## YAu3Zn4 (I4/mmm)
ML-r²SCAN results
max. plasma freq.: 6.44 eV